Estimates, from a fitted model

For each compound: ML-estimated thermal conductivity k [W/(m K)]; ML-estimated melting temperature T_m [K]; ML-estimated volume per atom [Å³ per atom]
Y$_5$Ge$_2$Te$_2$ | 1.9, 2008, 26
Si2NI5 | 1.1, 440, 38
Zn$_2$Ga$_2$Te$_4$S | 2.4, 1188, 27
GePt$_6$O$_8$ | 7.8, 1481, 11.9
Ho$_{1.92}$Ni$_{0.08}$Se$_3$ [Ia-3] | 1.6, 1846, 26
Tb$_2$C$_2$O$_7$ [Fd-3m] | 2.0, 1523, 11.5
Cs4MgBr6 | 0.42, 855, 39
SmAgTe$_2$ | 0.9, 1370, 29
ZnSnSb$_{0.74}$P$_{1.26}$ | 2.9, 956, 25
SrIn$_2$GeSe$_6$ | 0.59, 1134, 27
Ba$_4$TbB$_3$O$_{10}$ | 1.5, 1794, 15.3
W$_2$O$_3$ | 15, 2006, 10.9
Ca$_{2.88}$Fe$_{0.09}$Mn$_{0.03}$Al$_2$Si$_{2.76}$Ge$_{0.24}$O$_{12}$ | 6.1, 1889, 10.4
EuCo$_5$As$_3$ | 2.2, 1442, 14.4
ErCuO$_2$ | 5.9, 2103, 14.9
ErSiTe$_3$ | 1.3, 1305, 32